Machine-learning estimates, not calculations

We ran ML-r2SCAN+rVV10 on Pm-3n V3Ge(100) on Fm-3m Pd(111) and found that its interfacial work of separation is 4.46 J m⁻². We ran ML-r2SCAN+rVV10 on Pm-3m YbIn(110) on F-43m ZnS(110) (remark: this method failed a lab check: work of separation) and found that its interfacial work of separation is 1.41 J m⁻².